At the ML-r²SCAN+rVV10 level, Zn₃Mn₂Sb₄ [Pm, No. 6] shows a formation energy of -0.06 eV per atom. According to ML-r²SCAN+rVV10 with HSE06 band edges, the antimony self-interstitial (Sbᵢ) in Sr₂₀Sb₆As₄O₅ [I4/mmm, No. 139] (at the chemical potential limit most favorable to the defect) (remark: further charges may be stable) has a formation energy with Fermi level in mid gap of 2.14 eV. At the ML-r²SCAN with HSE06 band edges level, Si(111) covered by RhIn, with segregated Sr (remark: this method failed a lab check) shows an electron barrier of 0.59 eV. At the ML-r²SCAN+rVV10 level, C₁₂H₆N₂S₄ [P2₁/c, No. 14] shows a mean lattice thermal conductivity with one isotope of each element at 300 K by the Boltzmann equation in r2SCAN of 1.81 W/(m K). At the ML-r²SCAN and r²SCAN+rVV10 level, Zn(AsCl6)2 [P-1] shows an electronic permittivity of 3.30. At the ML-r²SCAN+rVV10 with HSE06 band edges level, the NiSi₂(111)/single-layer GaSe junction (remark: this method failed a lab check) shows an electron barrier of 1.20 eV. At the ML-r²SCAN level, a Si₅CN₄(110) slab [P4/nmm, No. 129] shows a surface energy of 1.94 J/m². According to ML-r²SCAN, melt-quenched amorphous Ga₃₇Ge₁₂As₇Te₄₄ (at.%) (remark: a learned potential made the glass) has a static dielectric constant of 17.4. At the ML-r²SCAN level, Zn₃Cu₆Ca₂ [R3̄c, No. 167] shows an estimated band gap of 0.00 eV. According to ML-r²SCAN+rVV10 with HSE06 band edges, CuAu(101) in contact with Al-terminated LiAlO₂(101) has an electron barrier of 3.50 eV. At the ML-r²SCAN+rVV10 with HSE06 band edges level, a nickel substitutional on magnesium (Ni_Mg) in ZnCd₂MgSe₄ [I4̄, No. 82] (remark: further charges may be stable) shows a transition level above valence band (+1/0) of 0.38 eV. According to ML-r²SCAN+rVV10 with HSE06 band edges, a Fm3̄m LaN(100)/Cm ScAl₃N₄(010) [wurtzite (11-20)] heterostructure has a valence offset (film less substrate) of 1.04 eV. According to ML-HSE06 + SOC, Al0.125Ga0.875N/In0.3125Ga0.6875N on ZnO(0001) (remark: this method failed a lab check) has an electron barrier from the first layer into the second of -0.90 eV. At the ML model of a dielectric-dependent hybrid + SOC level, NaSb₀.₅Ta₀.₅O₃/LaLu₀.₅In₀.₅O₃, (001) orientation, at the in-plane lattice constant of La₀.₅Bi₀.₅Al₀.₂₅Sc₀.₇₅O₃ (remark: this method failed a lab check) shows a hole barrier from the first layer into the second of -0.88 eV. At the ML-r²SCAN+rVV10 level, a RbCl₅(010) slab [P1̄, No. 2] shows a surface energy of 0.16 J/m². At the ML-r²SCAN with HSE06 band edges level, AlN(0001̄) covered by MoB (remark: this method failed a lab check) shows an electron barrier of 2.37 eV. At the ML-r²SCAN level, Ba3TeO6 [R-3] shows a mean electron effective mass of 0.53 electron masses. According to ML-r²SCAN+rVV10, P-4m2 AlInAs2(001) [zincblende (100)] on Pm-3m CsPbCl3(100) (remark: this method failed a lab check) has a work of separation of 0.58 J/m². At the ML-r²SCAN and HSE06 level, PdAgF₄ [C2/m, No. 12] shows a static dielectric constant of 6.8. According to ML-r²SCAN, a Rh₇Mn₉Li₆O₃₂(011̄5) slab [R3̄m, No. 166] has a work function of 5.31 eV. According to ML-r²SCAN, RuMg₃O₅ [P1̄, No. 2] has an electronic permittivity by r2SCAN of 5.24. At the ML-r²SCAN level, GdScO2S [C2/c] shows a static dielectric constant of 17.0. According to ML-r²SCAN+rVV10, melt-quenched amorphous In₂O₃–HfO₂–ZrO₂ (30.7 mol% In₂O₃, 52.3 mol% HfO₂, 17 mol% ZrO₂) (remark: a learned potential made the glass) has a density of 7.74 g/cm³. At the ML-r²SCAN level, a neutral vacancy on the nitrogen sublattice (V_N) in NbInBO₃N [P3, No. 143] (N-rich conditions) shows a formation energy of 8.30 eV.